| Compound | Theory | Remark | Tensile modulus [GPa] |
|---|---|---|---|
| a-Hf₀.₄₅Al₀.₄₄Si₀.₀₆La₀.₀₅O₀.₆₄N₀.₇₅ | ML-r2SCAN+rVV10 | a learned potential made the glass | 163 |
| a-Te₇₅S₂₀Ga₅ | ML-r2SCAN+rVV10 | a learned potential made the glass | 20 |
| amorphous Si60La25Ti15 oxide | ML-r2SCAN+rVV10 | a learned potential made the glass | 73 |
| a-Se₄₃Te₃₃Ga₂₄ | ML-r2SCAN+rVV10 | a learned potential made the glass | 24 |
| a-Ge₀.₂₃Si₀.₃₂N₀.₀₉H₀.₃₆ (ρ = 2.027 g/cm³) | ML-r2SCAN+rVV10 | a learned potential made the glass | 69 |
| a-Ta₂O₅-Nb₂O₅-TiO₂ (molar ratio 69.2:17.8:13.1) | ML-r2SCAN+rVV10 | a learned potential made the glass | 88 |
| amorphous Nb59Lu41 oxide | ML-r2SCAN+rVV10 | a learned potential made the glass | 89 |
| amorphous Si49Mg34Hf17 oxynitride with 34% N | ML-r2SCAN+rVV10 | a learned potential made the glass | 137 |
| a-Te₆₆Sr₃₄ | ML-r2SCAN+rVV10 | a learned potential made the glass | 28 |
| amorphous Al62Si23Hf8Zr7 oxynitride with 35% N | ML-r2SCAN+rVV10 | a learned potential made the glass | 167 |
| a-SnO₂-Ga₂O₃-ZrO₂ (molar ratio 81.9:6.4:11.7) | ML-r2SCAN+rVV10 | a learned potential made the glass | 131 |
| a-C₉₁N₆Se₃ (ρ = 3.096 g/cm³) | ML-r2SCAN+rVV10 | a learned potential made the glass | 643 |
| a-La₂O₃-CaO (molar ratio 58.7:41.3) | ML-r2SCAN+rVV10 | a learned potential made the glass | 71 |
| a-S₅₃Ge₂₇Te₁₃Sb₇ | ML-r2SCAN+rVV10 | a learned potential made the glass | 18 |
| a-Ta₂O₅-ZrO₂-SiO₂ (molar ratio 52.7:33.6:13.7) | ML-r2SCAN+rVV10 | a learned potential made the glass | 95 |
| amorphous Zn39Ti37Pd24 oxide | ML-r2SCAN+rVV10 | a learned potential made the glass | 96 |